Surrogate-model predictions

Rh(001)/Ti-terminated Ti2SC(0001) (211 MAX type) interface by ML-estimated r2SCAN+rVV10 (remark: this method has passed no lab check, and failed one on pairs that react) -> work of separation 6.17 J/m²
TaTe2(20-1) with a hexagonal C(0001) overlayer by ML-estimated r2SCAN+rVV10 -> work of separation 0.33 J/m²
AlN(11-20) with a CuSe2(010) overlayer by ML-estimated r2SCAN+rVV10 (remark: this method failed a lab check: work of separation) -> work of separation 0.71 J/m²
Pd3B(010) with a BaMoO3(111) overlayer by ML-estimated r2SCAN+rVV10 -> work of separation 3.19 J/m²
SiB3(100) with a Ti2C(100) overlayer by ML-estimated r2SCAN+rVV10 (remark: this method failed a lab check: work of separation) -> work of separation 4.07 J/m²